Machine-learning estimates, not calculations

estimated HSE06 predicts that interstitial Hf with B on the Hf sublattice as its nearest neighbour in monoclinic HfO2 (remark: shallow levels aren't counted) has a transition level above valence band (+2/+1) of 3.7 eV.